Formula & Space group & Case & Method & Remark & Result \\
\hline
single-layer ZrS$_2$ in contact with TaN(100) & - & - & ML-r²SCAN+rVV10 & - & W$_{ad}$ (unrelaxed) 2.1 J/m2 \\
AgTa$_x$Nb$_{1-x}$O$_3$ (x = 0.25)–BiYO$_3$ heterointerface (substrate: PbZrO$_3$(001)) & - & - & an ML model of a dielectric-dependent hybrid with spin–orbit coupling & this method failed a lab check & valence band offset of AgTa$_{0.25}$Nb$_{0.75}$O$_3$ with respect to BiYO$_3$ -0.2 eV \\
barium tin sulfide (BaSn$_2$S$_3$) & No. 11 & interstitial H atom & an ML model of the study of a defect (r²SCAN+rVV10, against HSE06's band edges) & further charges may be stable & defect formation energy for a midgap Fermi level, minimized over the allowed atomic chemical potentials 1.4 eV \\
trigonal Pr$_2$O$_3$(01$\bar{1}$1)/cubic ZnS(100) interface & - & - & ML-r²SCAN+rVV10 & this method failed a lab check & work of separation 1.1 J/m2 \\
intermetallic Al$_3$AgZn & No. 12 & - & ML-r²SCAN & - & heat of formation 0.0 eV atom⁻¹ \\
Cd4Te3S & P-43m & - & ML-r²SCAN & - & estimated band gap 1.0 eV \\
magnesium zinc molybdenum oxide (MgZnMoO$_4$) & No. 74 & (001) facet, from the bulk band edges & ML-HSE06 & - & IP 5.2 eV \\
CdTe(110) on a cubic CdS(111)A substrate & - & - & ML-r²SCAN+rVV10 with HSE06 band edges & - & valence band offset of CdTe with respect to CdS 1.0 eV \\